formula, symmetry, method, plasma frequency [eV]
Ba3Ga2Al4, "C2/m, No. 12", ML-r²SCAN, 2.47
YMgMnZn2Cd2, "P63/m, No. 176", ML-r²SCAN, 3.37
Cu6ZnSi, Fm-3m, ML-r²SCAN, 7.73
CaY2In9, "P4/mmm, No. 123", ML-r²SCAN, 5.88
Hf6NiBi2, "P-62m, No. 189", ML-r²SCAN, 3.24
Mg2Ga3, Fdd2, ML-r²SCAN, 5.87
NbNi4Pd, "F-43m, No. 216", ML-r²SCAN, 3.12
CaPd2GaGe, "P-43n, No. 218", ML-r²SCAN, 5.22
Zr2Cr3Ir2, "C2/m, No. 12", ML-r²SCAN, 2.36
ordered CaSn1.5Ge0.5, "R-3m, No. 166", ML-r²SCAN, 4.29
ZnGaN2, "R-3m, No. 166", ML-r²SCAN, 4.60
PdCr3S6, "R-3, No. 148", ML-r2SCAN+rVV10, 1.74